Estimated by a model fitted to DFT

α-aluminum oxide, substitutional Nb impurity at the Al site neighboring an Al vacancy; surrogate DFT-HSE06 (remark: shallow levels aren't counted); (-2/-3) CTL above the VBM 6.39 eV
IGZO (space group P2/m, No. 10), substitutional Ca impurity at the Ga site neighboring a substitutional Cd impurity at the Zn site, ordered mixed crystal; estimated DFT-HSE06 (remark: shallow levels aren't counted); (0/-1) CTL above the VBM 0.64 eV
wurtzite AlN (space group P63mc), Mn on Al's site next to Sn on Al's site; ML-DFT-HSE06 (remark: shallow levels aren't counted); (+1/0) CTL above the VBM 1.78 eV
diamond cubic silicon, substitutional K atom neighboring a substitutional Se atom; ML-predicted DFT-HSE06 (remark: shallow levels aren't counted); (+2/+1) CTL above the VBM 0.01 eV